Learned estimates of DFT results for known or invented materials (not simulated directly).

barium calcium oxide (BaCaO2) [P3m1, no. 156] by ML-r²SCAN (remark: without LO-TO splitting) → top zone-centre optical mode 439 cm^-1
Na2BiAsSe3S [Cm, no. 8] by ML-r²SCAN (remark: without LO-TO splitting) → top zone-centre optical mode 292 cm^-1
CsAlSeS [P2_12_12, no. 18] by ML-r²SCAN+rVV10 (remark: without LO-TO splitting) → top zone-centre optical mode 486 cm^-1
francium titanium fluoride (Fr5Ti3F14) [P4/mnc, no. 128] by ML-r²SCAN+U (remark: without LO-TO splitting) → top zone-centre optical mode 587 cm^-1
U2TeWO10 [Pmc2_1, no. 26] by ML-r²SCAN+U (remark: without LO-TO splitting) → top zone-centre optical mode 949 cm^-1
SrSc2(PtO3)4 [Pmmn, no. 59] by ML-r²SCANh (remark: without LO-TO splitting) → top zone-centre optical mode 712 cm^-1
Li2Be4SiP2 [I4/mmm, no. 139] by ML-r²SCAN+rVV10 (remark: without LO-TO splitting) → top zone-centre optical mode 621 cm^-1
Li2MgGeS4 [Pmn2_1, no. 31] by ML-r²SCAN (remark: without LO-TO splitting) → top zone-centre optical mode 422 cm^-1
Cd4Te2SeO [C2/m, no. 12] by ML-r²SCAN+rVV10 (remark: without LO-TO splitting) → top zone-centre optical mode 391 cm^-1
Sm6Be4Si6Te2O31 [C2/m] by ML-r²SCAN (remark: without LO-TO splitting) → top zone-centre optical mode 1131 cm^-1
FrAuNpTe3 [Cmcm] by ML-r²SCAN+rVV10 (remark: without LO-TO splitting) → top zone-centre optical mode 158 cm^-1
K2Ba2Zr3Nb2Mo2O16 [P1] by ML-r²SCAN (remark: without LO-TO splitting) → top zone-centre optical mode 791 cm^-1
tantalum aluminum boride (Ta4AlB) [P4/mcc, no. 124] by ML-r²SCAN (remark: without LO-TO splitting) → top zone-centre optical mode 577 cm^-1
ScSb [Fm-3m] by ML-r²SCAN (remark: without LO-TO splitting) → top zone-centre optical mode 211 cm^-1
LaP5O14 [Pmna] by ML-r²SCAN (remark: without LO-TO splitting) → top zone-centre optical mode 1403 cm^-1
pyrochlore Tb2Ti2O7 by ML-r²SCAN (remark: without LO-TO splitting) → top zone-centre optical mode 788 cm^-1